## TaMgIn2O6 in R3, rhombohedral
ML-r²SCAN+U results
remark: without LO-TO splitting
highest-frequency Γ mode without LO–TO splitting: 703 cm^-1